Estimates, from a fitted model

# ML-estimated highest phonon frequency [cm^-1]; ML-estimated formation energy [eV per atom]
VH4O4F is 3291 -1.55
CuS2Cl is 429 -0.35
FeS3Sb is 368 -0.41
Ba3N2 is 439 -0.67
MnY2ZnO6 is 656 -2.94
CeAuAs2 is 187 -0.87
CsMo8 is 301 0.14
Sr2CaOsO6 is 768 -2.52
Rb2AgBiCl6 is 276 -1.48
In0.51Ga0.49As is 254 -0.33
RbAuAs2 [P4/mmm] is 279 -0.30
Fe0.92Ni0.08As2 is 346 -0.29
S2BF7 is 1182 -2.00
Li2La2Ti3O10 is 897 -3.34
K0.92Ca0.08FeMn0.02Zn0.01S1.98 is 412 -1.02
Ga2SiO5 is 1087 -2.61
Cr1.69Sb0.31Te3 is 238 -0.35
Rb2KIn0.99Ce0.01F6 is 501 -2.99
LuH1.96N0.0198C0.0002 [Fm-3m] is 1249 -0.72
Ba2NiCl2O2 is 519 -2.47
Ca(HS)2 [P-3m1] is 2905 -1.10
B2S3O12 is 1379 -1.71
HgY2Se4 [Fd-3m] is 230 -1.58
InP0.63Sb0.37 is 313 -0.26
Cs3FeS3 is 389 -1.22
Mn3S4 is 353 -0.85
Ca3.46Gd0.54Bi3 is 197 -1.00
Cs3Sb2F9 is 532 -2.71
LiBr0.78Cl0.22 is 209 -1.88
Rb2GeS4 is 482 -0.98
La1.99Gd0.01O3 is 470 -3.75
Li2Ni(TeO4)2 is 797 -1.55